Rh on H-terminated diamond(110) was studied in ML-r2SCAN with HSE06 band edges (remark: this method failed a lab check), where its n-SBH equals 4.87 eV.
N on the Se site (NSe) in Mg2Al2Se5 (space group C2) was studied in ML-r2SCAN+rVV10 with HSE06 band edges (remark: further charges may be stable), where its (-/0) defect level above the top of the valence band equals 0.64 eV.